formula; method; remark; material density [g/cm^3]
amorphous hafnium aluminum magnesium oxide (Hf0.69Al0.17Mg0.14O1.775); ML-r2SCAN+rVV10; a learned potential made the glass; 8.05
amorphous boron tellurium oxide (B0.6Te0.4O1.7); ML-r2SCAN+rVV10; a learned potential made the glass; 3.95
amorphous N38Si35Hf27 oxide; ML-r2SCAN+rVV10; a learned potential made the glass; 4.51
amorphous Se-Te-Si (17 at.% Te and 6 at.% Si, balance Se); ML-r2SCAN+rVV10; a learned potential made the glass; 4.40
amorphous silicon boron oxide (Si0.68B0.32O1.84); ML-r2SCAN+rVV10; a learned potential made the glass; 2.09
amorphous Co59Fe14B11Hf16; ML-r2SCAN meta-GGA; a learned potential made the glass; 10.05
amorphous zinc zirconium gallium oxide (Zn0.56Zr0.23Ga0.21O1.335); ML-r2SCAN+rVV10; a learned potential made the glass; 5.42
amorphous Te-Se-Ga (16 at.% Se and 13 at.% Ga, balance Te); ML-r2SCAN+rVV10; a learned potential made the glass; 5.44
amorphous Te-S (12 at.% S, balance Te); ML-r2SCAN+rVV10; a learned potential made the glass; 5.48
amorphous Sb68Ca25Al7 oxide; ML-r2SCAN+rVV10; a learned potential made the glass; 5.05
amorphous hafnium niobium oxide (Hf0.63Nb0.37O2.185); ML-r2SCAN+rVV10; a learned potential made the glass; 7.41
amorphous Se-Te-Sb (36 at.% Te and 11 at.% Sb, balance Se); ML-r2SCAN+rVV10; a learned potential made the glass; 5.18
amorphous Si69Au31; ML-r2SCAN meta-GGA; a learned potential made the glass; 7.52
amorphous Al45Ga28La20Sc7 oxide; ML-r2SCAN+rVV10; a learned potential made the glass; 4.49
amorphous Te-Se-Ge (8 at.% Se and 6 at.% Ge, balance Te); ML-r2SCAN+rVV10; a learned potential made the glass; 5.57
amorphous silicon zirconium titanium lanthanum oxide (Si0.44Zr0.26Ti0.15La0.15O1.925); ML-r2SCAN+rVV10; a learned potential made the glass; 4.02
amorphous Hf67Cs18P13Ge2 oxide; ML-r2SCAN+rVV10; a learned potential made the glass; 7.36
amorphous Al55Ti25Y14Ni6 oxynitride with 55% N; ML-r2SCAN+rVV10; a learned potential made the glass; 3.87
amorphous Hf51Si22Al20W7 oxynitride with 19% N; ML-r2SCAN+rVV10; a learned potential made the glass; 6.91
non-crystalline Ti0.45La0.44Mg0.11Ox; ML-r2SCAN+rVV10; a learned potential made the glass; 5.13
amorphous Sb-Al-Te (33 at.% Al and 18 at.% Te, balance Sb); ML-r2SCAN+rVV10; a learned potential made the glass; 5.20
amorphous tin zinc germanium indium oxide (Sn0.67Zn0.12Ge0.11In0.1O1.83); ML-r2SCAN+rVV10; a learned potential made the glass; 6.33
amorphous Si24.9Zr7.1Al3.3B1.9O45.3N17.6; ML-r2SCAN+rVV10; a learned potential made the glass; 3.12
amorphous Hf-Al-La-Zr (11 at.% Al, 11 at.% La and 8 at.% Zr, balance Hf); ML-r2SCAN meta-GGA; a learned potential made the glass; 11.20
amorphous W22.1Y4.9B3.7O49.2N20.1; ML-r2SCAN+rVV10; a learned potential made the glass; 6.53
amorphous Mg-Al-Ni (25 at.% Al and 24 at.% Ni, balance Mg); ML-r2SCAN meta-GGA; a learned potential made the glass; 3.20
amorphous Sb-S-Ge (36 at.% S and 16 at.% Ge, balance Sb); ML-r2SCAN+rVV10; a learned potential made the glass; 4.77
amorphous N-Nb (47 at.% Nb, balance N); ML-r2SCAN meta-GGA; a learned potential made the glass; 6.58
amorphous Te-Hf-Co (22 at.% Hf and 10 at.% Co, balance Te); ML-r2SCAN+rVV10; a learned potential made the glass; 7.14
amorphous Ti13.5Si12.7Zr12.3O30.8N30.8; ML-r2SCAN+rVV10; a learned potential made the glass; 4.27
amorphous aluminum tantalum hafnium oxide (Al0.52Ta0.33Hf0.15O1.905); ML-r2SCAN+rVV10; a learned potential made the glass; 6.20
amorphous hafnium silicon yttrium oxide (Hf0.4Si0.37Y0.23O1.885); ML-r2SCAN+rVV10; a learned potential made the glass; 5.87